A machine-learned model estimated all of the following values to approximate the stated functional; they are not calculations or measurements. Some random noise has been added.

If you need the segregation energy (best interface site versus semiconductor bulk, negative values favour pile-up) for one Zn atom in an interstitial position at the plane of contact between Zr2Cu and Si(111) (remark: an idealized interface), surrogate r2SCAN gives -2.2 eV.
Property: interfacial segregation energy; system: the SrSi/Ge(001) heterointerface hosting the Mg_Ge substitutional defect (remark: an idealized interface); surrogate r2SCAN value: about -1.9 eV.
[surrogate r2SCAN] The segregation energy for the amorphous Al0.9Mg0.1O1.45/SiGe(001) interface with Mo at an interstitial site (remark: an idealized interface; a learned potential made the glass) is -0.5 eV.
Surrogate r2SCAN segregation energy (dopant energy at the best interface site minus that inside the semiconductor) for a substitutional Mg atom at the interface of Si(110) with an overlayer of Ru (hcp) (remark: an idealized interface): -3.2 eV.
Our surrogate r2SCAN estimate of the segregation energy per atom (most stable interface position minus a position inside the semiconductor) for the ZrW2 (relaxed from COD 1540828)/Si(111) heterointerface hosting the Cr_i defect (remark: an idealized interface) is about -2.0 eV.
The surrogate r2SCAN prediction for the bulk-to-interface transfer energy (dopant energy at the best interface site minus that in the semiconductor) of interstitial O located at the Si(110)/Er boundary (remark: an idealized interface) is about -3.32 eV.
